Estimated by a model fitted to DFT

Calculations on diffusion of silicon-site potassium via silicon vacancies in SiC (space group F-43m, no. 216) (3C, q=+1) with ML-estimated HSE06 yield a migration barrier of 5.92 eV.